{"compound": "R3m NiS(10-11) contact on Fm-3m SrO(100)", "method": "ML-r2SCAN+rVV10 with HSE06 band edges", "remark": "this method failed a lab check", "Schottky barrier to the conduction band [eV]": 3.28}
{"compound": "Pm-3m MgAg(100) contact on Fm-3m SrO(100), lattice match 2", "method": "ML-r2SCAN+rVV10 with HSE06 band edges", "remark": "this method failed a lab check", "Schottky barrier to the conduction band [eV]": 1.53}
{"compound": "P-3m1 TiTe2(0001) on P63/mmc Li3As(0001)", "method": "ML-r2SCAN+rVV10 with HSE06 band edges", "remark": "this method failed a lab check", "Schottky barrier to the conduction band [eV]": 0.92}
{"compound": "P-3m1 HfTe2(0001) contact on R-3m KNdTe2(0001)", "method": "ML-r2SCAN+rVV10 with HSE06 band edges", "remark": "this method failed a lab check; 4f levels left out", "Schottky barrier to the conduction band [eV]": 1.86}
{"compound": "Pm-3n W(100) contact on P2_1 Te2O5(001)", "method": "ML-r2SCAN+rVV10 with HSE06 band edges", "remark": "this method failed a lab check", "Schottky barrier to the conduction band [eV]": 0.60}
{"compound": "P6/mmm AlB2(10-12) contact on I4/mmm Ba2HfS4(001)", "method": "ML-r2SCAN+rVV10 with HSE06 band edges", "remark": "this method failed a lab check", "Schottky barrier to the conduction band [eV]": -0.61}
{"compound": "C2/m Hf2Te(001) contact on Pm-3m SrTiO3(110)", "method": "ML-r2SCAN+rVV10 with HSE06 band edges", "remark": "this method failed a lab check", "Schottky barrier to the conduction band [eV]": 0.03}
{"compound": "P4_2/mnm TaO2(100) contact on P2_1/c La2Si2O7(011)", "method": "ML-r2SCAN+rVV10 with HSE06 band edges", "remark": "this method failed a lab check", "Schottky barrier to the conduction band [eV]": 4.41}